Estimated by a model fitted to DFT

ML-HSE06 run on wurtzite GaN (space group P63mc), substitutional Sr on the Ga site and C at a site normally held by Ga side by side finished: binding energy with the Fermi level at the conduction band's bottom = 1.35 eV
ML-predicted HSE06 run on zinc-blende SiGe, complex of Sn on the Ge site and a V_Si vacancy, an ordered alloy finished: energy released by the reaction Sn_Ge(0) + v_Si(+1) → Sn_Ge–v_Si(+1) = 0.72 eV